* cesium rubidium magnesium fluoride (CsRb<sub>2</sub>MgF<sub>5</sub>) [No. 71]: ML-r2SCAN shifted to the HSE06 gap Abbe number 97
* lithium molybdenum oxide (Li<sub>3</sub>MoO<sub>4</sub>) [No. 121]: ML-r2SCAN shifted to the HSE06 gap Abbe number 13.9